ML-r²SCAN with hybrid band edges predicts that amorphous Pr0.8Zr0.2O1.6 deposited on MoTe2 monolayer (remark: a learned potential made the glass; this method failed a lab check; 4f levels left out) has an electron barrier of 2.96 eV.

ML-r²SCANh predicts that MgSn(SO4)3 (space group R3c) has an estimated band gap of 4.72 eV.